{"compound": "Ca3CeSe4", "space_group": "Cmmm", "method": "ML-r2SCAN+rVV10", "plasma energy ħω_p [eV]": 1.9}
{"compound": "Bi2Ni4In12Sb9", "space_group": "P-1, No. 2", "method": "ML-r2SCAN+rVV10", "plasma energy ħω_p [eV]": 2.8}